Machine-learning estimates, not calculations

Formula; Theory; Remark; Work of separation [J/m²]
fcc Ag(111) grown on rutile CoF2(101); surrogate r²SCAN+rVV10; this method failed a lab check: work of separation; 0.66
cubic HfRu(100) grown on orthorhombic NiSi(011); surrogate r²SCAN+rVV10; -; 4.6